# Machine-learning estimates for materials that may not exist (not calculations)

At the ML-r2SCAN+rVV10 level, amorphous Si83Ca10Ge7 oxide (remark: a learned potential made the glass) shows a density (d) of 2.45 g/cc.
According to ML-r2SCAN+rVV10, amorphous Bi41Ta37Nb22 oxide (remark: a learned potential made the glass) has a density (d) of 7.39 g/cc.
According to ML-r2SCAN+rVV10, amorphous Ge0.15Sb0.12Se0.34S0.39 (remark: a learned potential made the glass) has a density (d) of 3.70 g/cc.
According to ML-r2SCAN+rVV10, amorphous Si68Al32 oxynitride with 52% N (remark: a learned potential made the glass) has a density (d) of 2.90 g/cc.
According to ML-r2SCAN+rVV10, amorphous Mo0.12Sb0.21Te0.67 (remark: a learned potential made the glass) has a density (d) of 5.80 g/cc.
According to ML-r2SCAN+rVV10, amorphous Y0.22Te0.11Se0.67 (remark: a learned potential made the glass) has a density (d) of 4.99 g/cc.
At the ML-r2SCAN+rVV10 level, amorphous Os75Al25 oxynitride with 39% N (remark: a learned potential made the glass) shows a density (d) of 8.77 g/cc.
According to ML-r2SCAN+rVV10, amorphous Y0.4B0.39Al0.21O1.5 (remark: a learned potential made the glass) has a density (d) of 3.84 g/cc.
At the ML-r2SCAN+rVV10 level, amorphous P0.04Se0.96 (remark: a learned potential made the glass) shows a density (d) of 4.11 g/cc.
At the ML-r2SCAN+rVV10 level, amorphous Al0.91La0.09O1.5 (remark: a learned potential made the glass) shows a density (d) of 3.56 g/cc.
At the ML-r2SCAN+rVV10 level, amorphous B0.84Y0.11Si0.05O1.52 (remark: a learned potential made the glass) shows a density (d) of 2.45 g/cc.
According to ML-r2SCAN+rVV10, amorphous Zr0.89Sc0.11O1.94 (remark: a learned potential made the glass) has a density (d) of 5.37 g/cc.
At the ML-r2SCAN+rVV10 level, amorphous Al0.63Ca0.37O1.315 (remark: a learned potential made the glass) shows a density (d) of 2.95 g/cc.
At the ML-r2SCAN+rVV10 level, amorphous boron oxynitride (N/(N+O) = 0.3) (remark: a learned potential made the glass) shows a density (d) of 2.05 g/cc.
At the ML-r2SCAN+rVV10 level, amorphous In0.97Sn0.03Ox (remark: a learned potential made the glass) shows a density (d) of 6.90 g/cc.
At the ML-r2SCAN meta-GGA level, Hf0.52Fe0.15B0.33 glass (remark: a learned potential made the glass) shows a density (d) of 11.98 g/cc.